Estimates for ideal, clean interfaces

SiGe(110) (F4̄3m)/K₂HgO₂(001) (I4/mmm) junction by ML-estimated r²SCAN+rVV10 => work of interfacial separation 0.35 J/m2
Pt₂Si₃(0001) (P6₃/mmc)/Al(100) (Fm3̄m) junction by ML-estimated r²SCAN+rVV10 => work of interfacial separation 2.73 J/m2
TaSi₂(0001) (P6₄22)/TaO₂(100) (P4₂/mnm) junction by ML-estimated r²SCAN+rVV10 => work of interfacial separation 2.1 J/m2
Tb(101̄1) (P6₃/mmc)/FeNi(100) (P4/mmm) junction by ML-estimated r²SCAN+rVV10 => work of interfacial separation 3.92 J/m2
LaMg₂(110) (Fd3̄m)/SiO₂(100) (I4̄2d) junction by ML-estimated r²SCAN+rVV10 (remark: this method failed a lab check: work of separation) => work of interfacial separation 2.71 J/m2
Cr(110) on Ta₂O₅(110) (B-type pentoxide structure) by ML-estimated r²SCAN+rVV10 (remark: this method failed a lab check: a work of adhesion's change between two substrates) => work of separation (WoS) 1.61 J/m2
HfMo₂(100) (Fd3̄m)/Sb₂S₃(100) (Pnma) junction by ML-estimated r²SCAN+rVV10 (remark: this method failed a lab check: work of separation) => work of interfacial separation 3.68 J/m2
GaSe(0001) (P6̄m2)/InOF(100) (Fddd) junction by ML-estimated r²SCAN+rVV10 => work of interfacial separation 0.38 J/m2
La(0001) (P6₃/mmc)/SrV₂O₆(001) (Pnma) junction by ML-estimated r²SCAN+rVV10 (remark: this method failed a lab check: work of separation) => work of interfacial separation 2.18 J/m2
Ta(110) (Im3̄m)/SrSi₆N₈(010) (Imm2) junction by ML-estimated r²SCAN+rVV10 (remark: this method failed a lab check: work of separation) => work of interfacial separation 3.5 J/m2
Pa-3 PdSb2(111) on Pm-3m Cu3Au(111) by ML-estimated r²SCAN+rVV10 => work of interfacial separation 2.27 J/m2
Bi₂Al₄O₉(100) (Pbam)/AlP(110) (F4̄3m) junction by ML-estimated r²SCAN+rVV10 => work of interfacial separation 1.3 J/m2
TiSi(001) (Pnma)/LuMg(100) (Pm3̄m) junction by ML-estimated r²SCAN+rVV10 => work of interfacial separation 2.72 J/m2
YGa₂(112̄0) (P6/mmm)/SrPd₅(101̄0) (P6/mmm) junction by ML-estimated r²SCAN+rVV10 => work of interfacial separation 3.91 J/m2
Fd-3m NdPt2(110) on I4/mcm V5Si3(110) by ML-estimated r²SCAN+rVV10 => work of interfacial separation 3.86 J/m2
TiRe(111) (Pm3̄m)/Ni₃B(010) (Pnma) junction by ML-estimated r²SCAN+rVV10 => work of interfacial separation 5.6 J/m2
BeAl₂O₄(100) (Pnma)/Sr₂In₂O₅(100) (Ima2) junction by ML-estimated r²SCAN+rVV10 => work of interfacial separation 2.13 J/m2
MgAu(111) (Pm3̄m)/Y₂SiO₅(111̄) (C2/c) junction by ML-estimated r²SCAN+rVV10 (remark: this method failed a lab check: work of separation) => work of interfacial separation 1.4 J/m2
F-43m ZrCoBi(100) on I4/mmm Ba3In2O6(001) by ML-estimated r²SCAN+rVV10 => work of interfacial separation 1.52 J/m2
P63/mmc La(0001) on Fm-3m K2Se(111) by ML-estimated r²SCAN+rVV10 (remark: this method failed a lab check: work of separation) => work of interfacial separation 0.45 J/m2
NdTe(100) (Fm3̄m)/Ni₃P(110) (I4̄) junction by ML-estimated r²SCAN+rVV10 => work of interfacial separation 1.83 J/m2
Re(0001) (P6₃/mmc)/LaSe(100) (Fm3̄m) junction by ML-estimated r²SCAN+rVV10 => work of interfacial separation 2.07 J/m2
Ni₃C(011̄2) (R3̄c)/PtSi(101) (Pnma) junction by ML-estimated r²SCAN+rVV10 => work of interfacial separation 3.68 J/m2
P63/mmc NbSe2(0001) on R-3m Ba3As2O8(0001) by ML-estimated r²SCAN+rVV10 (remark: this method failed a lab check: work of separation) => work of interfacial separation 0.37 J/m2